A fitted model's guesses for real and hypothetical materials:

Ba3Mn2Te4(01-13) slab (space group P-3m1); ML-r2SCAN+rVV10; surface energy: 0.5 J/m2
Mn4BeSiW2C2(211) slab (space group Pca21); ML-r2SCAN; surface energy: 2.2 J/m2